Estimates for ideal, clean interfaces

## Ca<sub>4</sub>Sb<sub>2</sub>O(001) [I4/mmm]/Y<sub>3</sub>TaO<sub>7</sub>(010) [C222<sub>1</sub>] interface
ML-predicted r2SCAN+rVV10 results
work of interfacial separation: 0.8 J/m2